Surrogate-model predictions

## Fm3̄m Na₂O (111) with a R3̄m CuInO₂ (011̄2) overlayer
ML-r2SCAN+rVV10 results
work of separation W_sep: 0.62 J m⁻²

## P4/nmm HfSiS (001) with an I4/mcm Co₂B (101) overlayer
ML-r2SCAN+rVV10 results
work of separation W_sep: 1.48 J m⁻²

## I4/mmm Pa(110) on Cmc21 Mg2PN3(100)
ML-r2SCAN+rVV10 results
remark: this method failed a lab check: work of separation
work of separation W_sep: 2.73 J m⁻²

## P3̄m1 La₂O₂S (0001) with a R3̄m BaSiF₆ (112̄0) overlayer
ML-r2SCAN+rVV10 results
work of separation W_sep: 0.52 J m⁻²

## P6/mmm MgB₂ (0001) with a Pm3̄m CoAl (110) overlayer
ML-r2SCAN+rVV10 results
work of separation W_sep: 4.5 J m⁻²

## C2/m CuAl(001) on P63/mmc NiSb(10-10)
ML-r2SCAN+rVV10 results
work of separation W_sep: 1.84 J m⁻²

## R3̄m RbNdS₂ (101̄1) with a Fm3̄m Cu (100) overlayer
ML-r2SCAN+rVV10 results
remark: this method failed a lab check: work of separation
work of separation W_sep: 0.71 J m⁻²

## Fm3̄m Th (111) with a P2₁/m TaSe₃ (101̄) overlayer
ML-r2SCAN+rVV10 results
work of separation W_sep: 2.15 J m⁻²